Estimates, from a fitted model

# ML-estimated thermal conductivity [W/(m K)]; ML-estimated volume per atom [Å³ per atom]
O2SbTl 2.03, 19.50
BaGa2GeO6 2.66, 13.54
Ca4.8Nd0.2Bi3O12Br 1.37, 15.94
Ho2W5O13 3.87, 12.03
Se3Pd3Sb4 8.5, 21.9
Gd2Se2S7 1.81, 23.2
ZnS2O6F2 1.82, 13.32
Dy0.92Ca0.08NiZn 19.5, 18.33
Li2HfSO6 2.84, 10.88
KSb2Os2 8.0, 23.8
Mg2GeS4 2.12, 20.5
Cs6ZnO4 (space group P4_2/nmc, no. 137) 0.72, 27.4
KSmMo2Si3O14 2.51, 13.85
NaV5S8 2.42, 17.28
Ca1.008Mg0.984Fe0.005Sr0.0002Mn0.0029C2O6 5.7, 10.60
NdTe2S 25.0, 27.3